Estimates from a network trained on simulations for materials that may not exist (not calculations).

With ML-r2SCAN+rVV10, we obtain for amorphous Hf84Si9La7 oxide (remark: a learned potential made the glass) a Young's modulus of elasticity of 135 GPa. With ML-r2SCAN+rVV10, we obtain for amorphous Y46Al45Zr9 oxide (remark: a learned potential made the glass) a Young's modulus of elasticity of 124 GPa. Calculations on melt-quenched amorphous Hf0.37Ti0.23Al0.2Si0.2O1.9 with ML-r2SCAN+rVV10 (remark: a learned potential made the glass) yield a Young's modulus of elasticity of 121 GPa. Calculations on amorphous Ta77Mg23 oxynitride with 43% N with ML-r2SCAN+rVV10 (remark: a learned potential made the glass) yield a Young's modulus of elasticity of 135 GPa. With ML-r2SCAN+rVV10, we obtain for melt-quenched amorphous B0.67Ti0.16Hf0.12Si0.05O1.67 (remark: a learned potential made the glass) a Young's modulus of elasticity of 54 GPa. With ML-r2SCAN+rVV10, we obtain for melt-quenched amorphous Se0.58Sb0.33Te0.09 (remark: a learned potential made the glass) a Young's modulus of elasticity of 20.0 GPa. With ML-r2SCAN+rVV10, we obtain for melt-quenched amorphous P0.94Ti0.06O2.47 (remark: a learned potential made the glass) a Young's modulus of elasticity of 58 GPa. With ML-r²SCAN, we obtain for a-Co0.63Ni0.27Ta0.1 (remark: a learned potential made the glass; the modulus is about 15% above a fully relaxed glass's) a Young's modulus of elasticity of 158 GPa. With ML-r2SCAN+rVV10, we obtain for amorphous As15Ge6Se79 (remark: a learned potential made the glass) a Young's modulus of elasticity of 12.9 GPa. With ML-r2SCAN+rVV10, we obtain for amorphous Zr58Ti42 oxide (remark: a learned potential made the glass) a Young's modulus of elasticity of 134 GPa. Calculations on melt-quenched amorphous Te0.6S0.29Ag0.11 with ML-r2SCAN+rVV10 (remark: a learned potential made the glass) yield a Young's modulus of elasticity of 23.7 GPa. With ML-r2SCAN+rVV10, we obtain for melt-quenched amorphous Sr0.71Zn0.25Ca0.04Ox (remark: a learned potential made the glass) a Young's modulus of elasticity of 57 GPa. With ML-r2SCAN+rVV10, we obtain for amorphous Hf55Ni30Zr15 oxynitride with 47% N (remark: a learned potential made the glass) a Young's modulus of elasticity of 149 GPa. With ML-r2SCAN+rVV10, we obtain for melt-quenched amorphous Te0.72B0.18Sn0.1 (remark: a learned potential made the glass) a Young's modulus of elasticity of 21.9 GPa. Calculations on melt-quenched amorphous Te0.49Ge0.34Se0.14Sb0.03 with ML-r2SCAN+rVV10 (remark: a learned potential made the glass) yield a Young's modulus of elasticity of 22.2 GPa. With ML-r2SCAN+rVV10, we obtain for melt-quenched amorphous Si0.74Bi0.21Ba0.05O1.85 (remark: a learned potential made the glass) a Young's modulus of elasticity of 55 GPa. With ML-r2SCAN+rVV10, we obtain for melt-quenched amorphous Te0.75Hf0.25Ox (remark: a learned potential made the glass) a Young's modulus of elasticity of 55 GPa. Calculations on melt-quenched amorphous W0.83S0.09As0.08 with ML-r2SCAN+rVV10 (remark: a learned potential made the glass) yield a Young's modulus of elasticity of 186 GPa. Calculations on melt-quenched amorphous La0.42Ta0.43Hf0.15O2 with ML-r2SCAN+rVV10 (remark: a learned potential made the glass) yield a Young's modulus of elasticity of 92 GPa. With ML-r2SCAN+rVV10, we obtain for amorphous W52La40Sr8 oxide (remark: a learned potential made the glass) a Young's modulus of elasticity of 49.6 GPa. Calculations on melt-quenched amorphous Si0.84Na0.13Al0.03O1.79 with ML-r2SCAN+rVV10 (remark: a learned potential made the glass) yield a Young's modulus of elasticity of 63 GPa. Calculations on melt-quenched amorphous Si0.65B0.19P0.16O1.98 with ML-r2SCAN+rVV10 (remark: a learned potential made the glass) yield a Young's modulus of elasticity of 53 GPa. With ML-r2SCAN+rVV10, we obtain for melt-quenched amorphous Hf0.66Si0.22La0.12O1.94 (remark: a learned potential made the glass) a Young's modulus of elasticity of 116 GPa. With ML-r2SCAN+rVV10, we obtain for a-W0.92C0.08 (mass density 2.202 g cm⁻³) (remark: a learned potential made the glass) a Young's modulus of elasticity of 257 GPa. Calculations on melt-quenched amorphous Hf0.53La0.19Zr0.18Si0.1O1.9 with ML-r2SCAN+rVV10 (remark: a learned potential made the glass) yield a Young's modulus of elasticity of 121 GPa. Calculations on amorphous Zn45Al33P22 oxide with ML-r2SCAN+rVV10 (remark: a learned potential made the glass) yield a Young's modulus of elasticity of 89 GPa. With ML-r2SCAN+rVV10, we obtain for amorphous Bi65Mo35 oxide (remark: a learned potential made the glass) a Young's modulus of elasticity of 43.9 GPa. With ML-r2SCAN+rVV10, we obtain for melt-quenched amorphous Hf0.82Si0.13Al0.05O1.98 (remark: a learned potential made the glass) a Young's modulus of elasticity of 139 GPa. Calculations on melt-quenched amorphous Si0.46Sn0.26Zr0.15Ca0.13O1.87 with ML-r2SCAN+rVV10 (remark: a learned potential made the glass) yield a Young's modulus of elasticity of 84 GPa. Calculations on melt-quenched amorphous boron-hydrogen (94 at.% B and 6 at.% H, mass density 2.505 g cm⁻³) with ML-r2SCAN+rVV10 (remark: a learned potential made the glass) yield a Young's modulus of elasticity of 396 GPa. With ML-r2SCAN+rVV10, we obtain for melt-quenched amorphous Se0.95Ge0.03In0.02 (remark: a learned potential made the glass) a Young's modulus of elasticity of 12.2 GPa. With ML-r2SCAN+rVV10, we obtain for amorphous Si46B27Mo17Ca10 oxynitride with 52% N (remark: a learned potential made the glass) a Young's modulus of elasticity of 115 GPa.